Approximate values from a learned model for real and hypothetical materials (not first-principles results)

cubic manganese (I-43m), Ti at infinite dilution | ML-r²SCAN | heat of solution from its element: -0.53 eV
rhombohedral CdCl2(0001) on top of hexagonal WSe2(0001), lattice match 2 | ML-r2SCAN+rVV10 with HSE06 band edges | valence offset (film less substrate): -3.74 eV
CuScSe2 (Pnma) | ML-HSE | static dielectric constant: 16.7
β-Al1.25In0.5Ga0.25O3/β-Al1.25Ga0.75O3 on β-Al0.5In0.25Ga1.25O3(−201) | an ML model of a dielectric-dependent hybrid with spin–orbit coupling (remark: this method failed a lab check) | electron barrier from the first layer into the second: 0.34 eV
Ba2(GeO3)F2 (Pbcn) | ML-r²SCAN | shear modulus: 28.6 GPa
orthorhombic Na2TcN (Immm) | ML-r²SCAN | phonon-limited resistivity at 300 K: 8.3 μΩ cm
melt-quenched amorphous Ta–La–Si–Zr–O (20.1 at.% Ta, 5.2 at.% La, 4.3 at.% Si, 1.2 at.% Zr and 69.1 at.% O) | ML-r2SCAN with HSE06's shift (remark: a learned potential made the glass; this method failed a lab check) | predicted Tauc gap: 4.87 eV
hexagonal InAlS3(11-20) surface (P6_1) | ML-r²SCAN | ionization energy: 6.43 eV
ScIrTl2H6 (Fm-3m) | ML-r²SCAN | predicted band gap: 1.29 eV
tetragonal SrSn3(PO4)4 (P4/mbm) | ML-HSE | predicted band gap: 4.63 eV
orthorhombic Ac2Pa4In3O16 (Immm) | ML-HSE | predicted band gap: 0.08 eV
β-Al0.75In0.25GaO3/β-Al0.5In0.5GaO3 heterojunction, strained to β-Al0.25Ga1.75O3 (010) | an ML model of a dielectric-dependent hybrid with spin–orbit coupling (remark: this method failed a lab check) | electron barrier from the first layer into the second: -0.65 eV
tetragonal ZnCu3(112) surface (I4/mmm) | ML-RPBE | adsorption energy of H by RPBE: -0.09 eV
orthorhombic Cs2Li3VO4 (Ibam) | ML-r2SCAN+U | predicted band gap: 1.71 eV
tetragonal CuGaTe2(110) on top of cubic GaN(100) | ML-r2SCAN+rVV10 with HSE06 band edges | valence offset (film less substrate): 1.92 eV
amorphous Si50B32Zr18 oxide | ML-r2SCAN+rVV10 (remark: a learned potential made the glass) | Young's modulus: 54 GPa